Estimates for ideal, clean interfaces

compound; theory; remark; work of separation [J/m²]
film of K (111) on WSe2 (0001); surrogate r²SCAN+rVV10; this method failed a lab check: work of separation; 0.5
film of YNi2 (110) on CdP2 (100); surrogate r²SCAN+rVV10; this method failed a lab check: work of separation; 2.1
Pnnm Zr2Se(010) on P-3m1 Ge2Sb2Te5(0001); surrogate r²SCAN+rVV10; this method failed a lab check: work of separation; 1.9
film of Nb3Au (100) on CaZnF4 (001); surrogate r²SCAN+rVV10; this method failed a lab check: work of separation; 1.6